Compound; Theory; Remark; Predicted band gap energy by the Tauc method [eV]
a-Si0.7B0.27Al0.03O1.35N0.34; ML-r²SCAN with HSE06's shift; "a learned potential made the glass; this method failed a lab check"; 5.82
amorphous Hf52Si26Ge22 oxide; ML-r²SCAN with HSE06's shift; "a learned potential made the glass; this method failed a lab check"; 5.61
a-Ge25Sb18Te24Se33 (at.%); ML-r²SCAN with HSE06's shift; "a learned potential made the glass; this method failed a lab check"; 0.82
amorphous Sb21Ga6Te73; ML-r²SCAN with HSE06's shift; "a learned potential made the glass; this method failed a lab check"; 0.59
a-Te29S71 (at.%); ML-r²SCAN with HSE06's shift; "a learned potential made the glass; this method failed a lab check"; 1.21
a-Ge0.8Zr0.1W0.1O0.84N0.84; ML-r²SCAN with HSE06's shift; "a learned potential made the glass; this method failed a lab check"; 3.13
amorphous B84Ni16 oxide; ML-r²SCAN with HSE06's shift; "a learned potential made the glass; this method failed a lab check"; 5.68
a-Si0.68Hf0.32O0.8N0.8; ML-r²SCAN with HSE06's shift; "a learned potential made the glass; this method failed a lab check"; 4.08
a-(HfO2)0.84(Al2O3)0.064(ZrO2)0.096; ML-r²SCAN with HSE06's shift; "a learned potential made the glass; this method failed a lab check"; 5.44
amorphous Sn70In17Nb6S7 oxide; ML-r²SCAN with HSE06's shift; "a learned potential made the glass; this method failed a lab check"; 2.68
amorphous Sn51Al39W10 oxide; ML-r²SCAN with HSE06's shift; "a learned potential made the glass; this method failed a lab check"; 3.53
a-(Ta2O5)0.55(PbO)0.333(Nb2O5)0.117; ML-r²SCAN with HSE06's shift; "a learned potential made the glass; this method failed a lab check"; 4.27
a-(La2O3)0.724(SiO2)0.276; ML-r²SCAN with HSE06's shift; "a learned potential made the glass; this method failed a lab check"; 5.20
a-(Sc2O3)0.29(TiO2)0.551(Ta2O5)0.159; ML-r²SCAN with HSE06's shift; "a learned potential made the glass; this method failed a lab check"; 4.33
a-P0.56Si0.31Sc0.13O0.89N0.89; ML-r²SCAN with HSE06's shift; "a learned potential made the glass; this method failed a lab check"; 4.55
a-(SiO2)0.79(TiO2)0.185(P2O5)0.026; ML-r²SCAN with HSE06's shift; "a learned potential made the glass; this method failed a lab check"; 4.95
amorphous W54Ge18Si16Ni12 oxide; ML-r²SCAN with HSE06's shift; "a learned potential made the glass; this method failed a lab check"; 4.27
a-Si0.35B0.26Al0.22La0.17O0.36N0.88; ML-r²SCAN with HSE06's shift; "a learned potential made the glass; this method failed a lab check"; 4.24
amorphous Si73Al27 oxynitride with 41% N; ML-r²SCAN with HSE06's shift; "a learned potential made the glass; this method failed a lab check"; 5.37
amorphous ZrO2-MgO (molar ratio 85:15); ML-r²SCAN with HSE06's shift; "a learned potential made the glass; this method failed a lab check"; 5.16
amorphous Ti84Si16 oxide; ML-r²SCAN with HSE06's shift; "a learned potential made the glass; this method failed a lab check"; 4.11
a-Si0.88B0.12O0.2N1.16; ML-r²SCAN with HSE06's shift; "a learned potential made the glass; this method failed a lab check"; 4.55
a-(Al2O3)0.509(Nb2O5)0.277(BaO)0.214; ML-r²SCAN with HSE06's shift; "a learned potential made the glass; this method failed a lab check"; 4.59
a-(In2O3)0.449(TiO2)0.551; ML-r²SCAN with HSE06's shift; "a learned potential made the glass; this method failed a lab check"; 3.55